Estimates from a network trained on simulations for possibly hypothetical materials (not calculations):

ML-r²SCAN run on MnPd3Zn2 in Cmmm, orthorhombic finished: formation energy = -0.57 eV per atom
ML-HSE06 run on Ba2AuP in Fm-3m, cubic, (111) surface plane, from the bulk band edges finished: ionization potential = 2.98 eV
ML-r2SCAN+rVV10 with HSE06 band edges run on Er2O2Se (0001)/ZnGa2O4 (110) junction (remark: 4f levels left out) finished: valence offset (film less substrate) = 2.68 eV
ML-r²SCAN run on C9H21O4P in P63, hexagonal finished: electronic permittivity = 2.30
ML-r²SCAN run on AlTi2PSe8 in I-42d, (112) surface finished: surface energy = 0.18 J/m²
ML-r²SCAN run on CaTmAu2 in Fm-3m, cubic, (110) surface plane finished: work function = 3.10 eV
ML-r2SCAN+rVV10 run on ZnF2 (100)/Ca3GeO (001) interface (remark: this method failed a lab check) finished: work of separation = 1.71 J/m²
ML-r²SCAN run on Ti3Cu5 in Ibam, orthorhombic, Cu_Ti + Ti_Cu antisite pair, charge: 0 finished: energy to exchange two nearby atoms = 1.03 eV
an ML model of a dielectric-dependent hybrid + SOC run on β-In0.25Ga1.75O3/β-Al0.5In0.5GaO3 on β-Al0.25In0.25Ga1.5O3(010) (remark: this method failed a lab check) finished: hole barrier from the first layer into the second = -0.23 eV
ML-r²SCAN run on Ti8TaNb6 in R-3, rhombohedral, (0001) surface plane finished: adsorption energy of OOH by r2SCAN = 1.53 eV
ML-r²SCAN run on K4Ta2O7 in C2/m, monoclinic finished: hole mass = 6.6 m_e
ML-r²SCAN run on Y2B3 in Cmcm, orthorhombic, (170) surface plane finished: work function = 2.97 eV
ML-r2SCAN+rVV10 run on Tl2UBr2Cl4 in C2/m, monoclinic finished: hole mass = 14.3 m_e
ML-r²SCAN run on Na3Ag2CuGa4Al2O12 in Cmcm, orthorhombic, (001) surface plane finished: ionization potential = 2.68 eV
ML-r2SCAN+U run on BaCu2O4 in P4/mbm finished: hole mass = 3.4 m_e
ML-r2SCAN with HSE06 band edges run on Ca4Nb2O9 in P63/m, Nb on Ca's site (remark: further charges may be stable) finished: transition level above valence band (+1/0) = 4.24 eV